Estimates, from a fitted model

For each compound: ML-estimated band gap [electron-volts]; ML-estimated melting point [kelvins]
Sm0.3Pr0.7CrO3 2.96, 2537
Si0.36Ge0.64C (F-43m, No. 216) 2.43, 2191
ZnAgPS3.84Se0.16 (Pna21) 2.69, 999
Cs0.8Rb0.2Na8B21O36 4.76, 1029
Ba2SmIn0.95Ga0.05Se5 2.23, 1474
LiBiSe0.05S1.95 (Fm-3m, No. 225) 0.54, 1086
BaGe4In2Ir4 0.23, 1635
Rb2TaAg0.8Cu0.2S4 2.75, 1041
Ag3Hf4N4O6V 1.90, 1717
AuCuO 1.81, 1239
CoAlCl3.6I0.4 3.02, 611
Al2Li4S7Si 4.23, 1264
ordered Mg0.25Cd0.75O 2.77, 1812
Bi2Hf0.1Zr1.9O7 3.09, 1687
Rb2Ni2(TeO4)3 2.49, 1425
AsLi2Na 1.76, 1127
F2O2.98S0.02Sr2Ti 3.32, 1698
Rb3Bi0.9Ga0.1O8 2.57, 805
Sn0.2Ge0.8O (Pm-3m) 2.10, 972
Zn3Te2Se0.92S0.08 2.18, 1522
FeGeNa5P4 0.94, 1045
MgNa2S4Sn 2.85, 1129
ZnP1.94V0.06H6O9 4.61, 667
RbLa0.99Al0.01Se2 3.19, 1567